# Values estimated by a neural network for real and hypothetical materials (not first-principles results)

ML-r²SCAN run on Ta3NbC5 (space group I222) finished: B_0 = 303 GPa
ML-r²SCAN run on amorphous Fe66Co25P9 (remark: a learned potential made the glass; the modulus is about 15% above a fully relaxed glass's) finished: modulus of elasticity = 151 GPa
ML-r2SCAN with hybrid band edges run on HfMgO3 on an InGaAs2 substrate (remark: a learned potential made the glass; this method failed a lab check) finished: conduction band discontinuity (HfMgO3 relative to InGaAs2) = 2.90 eV
ML-r²SCAN run on Zr3Ni20B6 (space group Fm-3m) (remark: without LO-TO splitting) finished: highest Γ-point phonon frequency = 547 1/cm
ML-r²SCAN run on K3TcO3(023) surface (space group Cmcm), from the bulk band edges finished: ionization energy = 2.40 eV
ML-r²SCAN run on Si-doped hcp-Co at 650 K finished: grain boundary segregation free energy = -0.26 eV
ML-r²SCAN run on melt-quenched amorphous Ga21.6B13.5Nb3.5O61.4 (remark: a learned potential made the glass) finished: static relative permittivity = 8.9
ML-r2SCAN+rVV10 run on HfMg3ZnO6 (space group I4/m) finished: modulus of rigidity = 75 GPa
ML-r2SCAN with hybrid band edges run on Hf0.9Ba0.1O1.16P0.5 on a GaN substrate (remark: a learned potential made the glass; this method failed a lab check) finished: conduction band discontinuity (Hf0.9Ba0.1O1.16P0.5 relative to GaN) = 1.18 eV
ML-r²SCAN run on CdMg3Te4 (space group P-43m), (110) surface finished: E_ads(Cl) from r2SCAN = -0.35 eV
ML-r2SCAN+rVV10 run on Ba2Ca2Sb2S (space group I4/mmm) finished: electron effective mass = 0.28 m_e
ML-r2SCAN+rVV10 run on C9H12Br2O5 (space group P21) finished: m_h* = 9.5 m_e